Values estimated by a neural network

## Sr2Ca4Ni9Sn12Rh3 (P-4m2)
ML-DFT-r2SCAN results
shear modulus: 35 GPa